Values estimated by a neural network for known or invented materials

- BaTaF₇ (P2₁/c, monoclinic), fluorine-on-tantalum antisite: ML-DD-RSH-CAM (remark: further charges may be stable) (0/+) CTL above the VBM 3.16 eV
- AlP/In₀.₁₂₅Ga₀.₈₇₅As₀.₈₁₂₅Sb₀.₁₈₇₅ on InP(110): ML-HSE06 with spin–orbit coupling (remark: this method failed a lab check) band offset CBM(In₀.₁₂₅Ga₀.₈₇₅As₀.₈₁₂₅Sb₀.₁₈₇₅) − CBM(AlP) -0.17 eV
- Ga₉Sn₃AsO₂₀ (P3̄, trigonal): ML-r2SCAN shear modulus μ 69 GPa
- RhTa₈ (I4/mmm, tetragonal): ML-r2SCAN shear modulus μ 72 GPa
- AgZn on Si(001), with segregated Sr: ML-r2SCAN with HSE06 band edges (remark: this method failed a lab check) Schottky barrier Φ_n 0.45 eV
- cubic Ti₃AlN (100)/cubic CeO₂ (111) Schottky contact: ML-r2SCAN+rVV10 with HSE06 band edges (remark: this method failed a lab check) Schottky barrier Φ_n 0.77 eV
- ScGaSi₃N₆(101̄7) surface (R3, rhombohedral): ML-r2SCAN surface energy per unit area 2.08 J/m^2
- ZrSe₂O₈ (C2/c, monoclinic), temperature: 300: ML-r2SCAN+rVV10 κ_L (avg., isotopically pure, 300 K, r2SCAN-BTE) 2.01 W/(m·K)